Estimates, from a fitted model

Columns: ML-estimated band gap E_g [eV]; ML-estimated enthalpy of formation from the elements [eV per atom]; ML-estimated bulk modulus [GPa]; ML-estimated melting point [kelvin]; ML-estimated coefficient of thermal conductivity [W/(m K)]
F = 6.13 -0.22 4.01 78 2.33
K$_{0.02}$Rb$_{0.98}$IO$_{3}$ = 3.94 -1.05 24.4 740 0.88
N$_{2}$H$_{8}$Ir$_{0.7}$Os$_{0.3}$Cl$_{6}$ = 2.06 -0.64 15.0 470 1.75
CdRh$_{2}$Se$_{4}$ = 0.97 -0.53 96 1400 3.61
Dy$_{4}$Se$_{3}$S$_{4}$ = 1.57 -2.10 66 1700 2.14
Sn0.75B0.25O2 = 3.82 -2.08 179 1800 16.5
Na$_{2}$Sn$_{2}$Cd$_{3}$Se$_{8}$ = 2.00 -0.70 24.2 940 0.92
OsS1.02Se0.98 = 1.54 -0.46 194 1800 13.1